Surrogate-model predictions for possibly hypothetical materials

crystal & symmetry & system & method & remark & result \\
\hline
MgCu2O2 & I41/amd & at 300 K & ML-DFT (r2SCAN) & - & lattice component of thermal conductivity (κ$_{l}$) 6 W/m·K \\
Sc$_{2}$O$_{2}$S(0001) (P6$_{3}$/mmc) covered by Cu$_{3}$Sn(100) (Pmmn) & - & - & ML-r2SCAN+rVV10 with HSE06 band edges & this method failed a lab check & hole Schottky barrier 2.0 eV \\
CaPd3Ga2 & P63/mmc & - & ML-DFT (r2SCAN) & - & interband ε$_{2}$ at 1.25 eV 15 \\
Ag$_{2}$PuSrBr$_{8}$ & P$\bar{1}$ & - & ML-r2SCAN + spin-orbit coupling & - & valence-band spin splitting 0.0 meV \\
Y7Rh2As2 & Imm2 & - & ML-DFT (r2SCAN) & - & minimum Drude plasma frequency over polarization directions 0.9 eV \\
PtVAs & P$\bar{6}$2m & - & ML-DFT (r2SCAN) & - & atomic volume 16 Å³/atom \\
LaScIn$_{2}$O$_{6}$ & R$\bar{3}$ & - & ML-DFT (r2SCAN) & - & hole mass parallel to the c-axis 3 m_0 \\
IrCrTaAu & F$\bar{4}$3m & - & ML-DFT (r2SCAN) & - & product of electrical resistivity ρ and carrier mean free path λ 42 ×10⁻¹⁶ Ω m² \\
Pm-3m CsBr(110) on C2/m ZnV2O6(10-1) & - & - & ML-r2SCAN+rVV10 with HSE06 band edges & - & E$_{c}$(CsBr) - E$_{c}$(ZnV$_{2}$O$_{6}$) 3.4 eV \\
CoSr$_{5}$As$_{3}$ & P6$_{3}$/mcm & - & ML-hybrid DFT (HSE06) & - & atomic volume 29 Å³/atom \\
Ni$_{5}$GaZn$_{5}$VLa$_{2}$ & Fm$\bar{3}$m & - & ML-DFT (r2SCAN) & - & total magnon bandwidth W$_{mag}$ 42 meV \\
Co$_{4}$Mg$_{4}$Si$_{3}$ & C2/c & - & ML-DFT (r2SCAN) & - & best-axis ρλ 18 ×10⁻¹⁶ Ω m² \\